Machine-learning estimates, not calculations

[ML-r2SCAN+rVV10] CoSi2(111) (Fm-3m) deposited on InTe(111) (Fm-3m): interface separation energy = 1.3 J/m²
[ML-r2SCAN+rVV10] NbB2(10-11) (P6/mmm) deposited on BaGeO3(001) (P212121) (remark: this method failed a lab check: work of separation): interface separation energy = 0.9 J/m²
[ML-r2SCAN+rVV10] NiAl(111) (Pm-3m) deposited on MgAl2Se4(0001) (R-3m) (remark: this method failed a lab check: work of separation): interface separation energy = 1.2 J/m²
[ML-r2SCAN+rVV10] CoGe2(111) (Cmce) deposited on Ni2Si(001) (Pnma): interface separation energy = 2.9 J/m²